However they are worded, all statements below give machine-learned estimates of the named method's results, not calculations or measurements. Some random noise has been added.

Here the segregation energy (final minus initial energy as the dopant leaves the semiconductor interior for the best interface site) for an interstitial Nb atom at the junction of Eu and SiGe(001) (remark: an idealized interface) is given by surrogate r²SCAN as -2.68 eV.
Density functional theory with surrogate r²SCAN puts the best-site segregation energy (interface minus semiconductor interior) for an interface between W and SiGe(110) containing a single Zn atom replacing Si (remark: an idealized interface) at about -0.9 eV.
Result for one S atom in place of a host Ge atom where In (body-centred tetragonal) meets Ge(111) (remark: an idealized interface), surrogate r²SCAN level, segregation energy (final minus initial energy as the dopant leaves the semiconductor interior for the best interface site): -1.66 eV.
Surrogate r²SCAN segregation energy (dopant energy at the best interface site minus that inside the semiconductor) for Cu at an interstitial site at the junction of Ta₀.₇Ga₀.₃O₂.₂ and Si(001) (remark: an idealized interface; a learned potential made the glass): -0.60 eV.
The predicted interface segregation energy (lowest-energy interface site minus semiconductor bulk site) for the Hf₂Ga₃/Ge(111) heterointerface hosting a single S atom replacing Ge (remark: an idealized interface), using surrogate r²SCAN, is about -3.6 eV.
The table lists the surrogate r²SCAN dopant segregation energy (positive if the dopant prefers the semiconductor interior to every interface site) for Se at a site normally held by Si placed at the ScPt₃-on-Si(111) interface (remark: an idealized interface) as about -1.6 eV.
What does surrogate r²SCAN give for the dopant segregation energy (best interface site relative to the semiconductor interior, negative if the interface is preferred) of the Cr interstitial at the interface that Si(110) forms with Ni₃Ge (remark: an idealized interface)? about -2.3 eV.
Evaluating the bulk-to-interface transfer energy (dopant energy at the best interface site minus that in the semiconductor) for Ti at an interstitial site at the interface that Si(110) forms with PtSn (remark: an idealized interface) with surrogate r²SCAN gives about -1.8 eV.
